Estimates, from a fitted model

Columns: ML-estimated formation enthalpy [eV/atom]; ML-estimated Debye temperature Θ_D [K]; ML-estimated thermal conductivity [W/(cm K)]; ML-estimated volume per atom [Å^3]
CoNiTeRh<sub>2</sub>S<sub>4</sub> is -0.49, 286, 0.033, 16.60
Ta3Ni4 is -0.27, 333, 0.20, 13.79
Ge<sub>2</sub>H<sub>6</sub>O is -0.22, 238, 0.039, 12.83
CsSn<sub>0.87</sub>Ge<sub>0.13</sub>Br<sub>3</sub> is -1.4, 136, 0.0046, 38.3
CoFeBr<sub>5</sub> is -0.68, 144, 0.013, 27.7
KClF<sub>2</sub>O<sub>2</sub> (space group Cmcm, No. 63) is -1.1, 206, 0.009, 16.99
Gd<sub>3</sub>Al<sub>3</sub>Cr<sub>2</sub>O<sub>12</sub> is -3.4, 590, 0.042, 11.04
GaSi is -0.01, 387, 0.10, 19.12
YSi<sub>3</sub>C is -0.33, 543, 0.20, 15.97
Cs<sub>2</sub>PdF<sub>4</sub> is -2.4, 168, 0.011, 23.3
Cs2Ga3P18 is -0.29, 270, 0.024, 24.4
KSn<sub>2</sub>Br<sub>5</sub> is -1.1, 137, 0.0050, 31.9
Na<sub>2</sub>Eu<sub>3</sub> is -0.06, 128, 0.030, 44.4
Sr<sub>15</sub>Ga<sub>2</sub>C<sub>3</sub>N<sub>16</sub> is -0.8, 313, 0.017, 18.31
ZrMn<sub>5</sub> is -0.15, 402, 0.055, 14.01
LaVAl is -0.23, 256, 0.031, 22.2